Estimated by a model fitted to DFT

With ML-HSE06, we obtain for an extra Fe atom between lattice sites and H at an interstitial site on neighbouring sites in polar orthorhombic HfO2 an energy lowering upon pairing, Fe_i(-2) + H_i(-1) → Fe_i–H_i(-3) of 0.31 eV.